ML-r²SCAN gives In5MnY in P4/mmm, No. 123 a Drude plasma frequency of 4.15 eV. ML-r²SCAN predicts that Zr2Hf2N3 in C2/m, No. 12 has a Drude plasma frequency of 3.83 eV. ML-r²SCAN predicts that Sn4Ga2In5 in C2/m, No. 12 has a Drude plasma frequency of 6.05 eV. ML-r²SCAN gives ordered Zr4GeSb1.5P1.5Au in P-6m2, No. 187 a Drude plasma frequency of 2.42 eV. ML-r²SCAN gives Ga2Fe15Ge2Si in P4/mmm, No. 123 a Drude plasma frequency of 4.55 eV. ML-r²SCAN gives PtGaBa6B in P-31c, No. 163 a Drude plasma frequency of 1.53 eV. ML-r²SCAN predicts that YSc3As in P-31m has a Drude plasma frequency of 1.70 eV. ML-r²SCAN gives Ga7Zn13Y3La2 in Pm, No. 6 a Drude plasma frequency of 2.95 eV.